Properties predicted by machine learning

Co$_{3}$Ga$_{12}$V$_{6}$Si$_{4}$Ge$_{2}$ [I4/mmm] by ML-r²SCAN -> ε$_{1}$ at 633 nm 9